Surrogate-model predictions for real and hypothetical materials:

At the ML-r²SCAN+rVV10 level, bilayer CdHI (remark: this method failed a lab check) shows an energy per unit area required to separate the layers of 0.206 J m⁻².

At the ML-r²SCAN+rVV10 level, bilayer NaInI4O12 (remark: this method failed a lab check) shows an energy per unit area required to separate the layers of 0.756 J m⁻².